Properties predicted by machine learning:

CdI2-type PdTe2(0001) contact to rhombohedral Sb2TeSe2(0001) / ML-r2SCAN+rVV10 with HSE06 band edges (remark: this method failed a lab check) / electron barrier: 0.0 eV
body-centered cubic Mo, isolated Ag solute atom / ML-DFT (r2SCAN) / heat of solution from its element: 2.0 eV